Task: estimate the ML-r2SCAN+rVV10 result for Rb2GeCl2F2 (No. 14).
Answer: valence-band separation E_v1 − E_v2 0.018 eV